Estimated by a model fitted to DFT

## m-HfO2, phosphorus on the oxygen site paired with a Ni_i interstitial
ML-estimated HSE06 results
remark: shallow levels aren't counted
transition level for +4/+3 relative to the VBM: 1.85 eV

## bixbyite In2O3 (space group Ia-3), nearest-neighbour pair of a single Be interstitial and N at a site normally held by O
ML-HSE06 results
remark: shallow levels aren't counted
energy of the +5/+4 transition above the valence band top: 0.67 eV

## beta-Ga2O3 (space group C2/m), interstitial Be next to interstitial Cr
estimated HSE06 results
remark: shallow levels aren't counted
+4/+3 thermodynamic level (from VBM): 2.3 eV

## low quartz (SiO2), nearest-neighbor pair of Te replacing an O atom and a Sn_Si substitution
ML-predicted HSE06 results
remark: shallow levels aren't counted
location of ε(0/-1) above the valence band edge: 5.97 eV

## silicon, Ag on the Si site next to Te replacing a Si atom
surrogate HSE06 results
remark: shallow levels aren't counted
+2/+1 level relative to the VBM: 0.03 eV

## cubic Y2O3, N at an O site next to a Fe atom at an interstitial site
ML-HSE06 results
remark: shallow levels aren't counted
E(+5/+3) − E_VBM: 0.84 eV

## alpha-Al2O3, Se on O's site next to Si on Al's site
surrogate HSE06 results
remark: shallow levels aren't counted
transition level for +3/+2 relative to the VBM: 0.88 eV

## zinc-blende ZnTe, interstitial Cl next to interstitial H
surrogate HSE06 results
remark: shallow levels aren't counted
thermodynamic 0/-2 level above the valence band: 1.63 eV

## diamond (C), substitutional Pd on the C sublattice next to an extra, interstitial H atom
ML-HSE06 results
remark: shallow levels aren't counted
transition level above valence band (0/-1): 2.72 eV

## quartz-type GeO2, Ti on Ge's site next to interstitial Cu
surrogate HSE06 results
remark: shallow levels aren't counted
E(+2/+1) − E_VBM: 1.33 eV

## hexagonal GaN, Sn on the Ga site paired with Ti replacing a Ga atom
surrogate HSE06 results
remark: shallow levels aren't counted
transition level for +2/+1 relative to the VBM: 2.39 eV

## hafnon (HfSiO4), Fe_Si substitutional defect and a single Ga atom replacing Hf on neighbouring sites
estimated HSE06 results
remark: shallow levels aren't counted
0/-1 level relative to the VBM: 1.53 eV

## anatase TiO2 (space group I41/amd), C_O-Y_Ti pair
ML-predicted HSE06 results
remark: shallow levels aren't counted
ε(+5/+3) above the valence band maximum: 2.61 eV